Machine-learning estimates, not calculations

crystal	functional	remark	separation work [J m⁻²]
Ti2GaC (0001)/Cu3NbS4 (110) interface	surrogate r2SCAN+rVV10	this method failed a lab check: work of separation	2.72
Fd-3m YNi2(100) on P6/mmm ZrB2(11-20)	surrogate r2SCAN+rVV10	-	3.86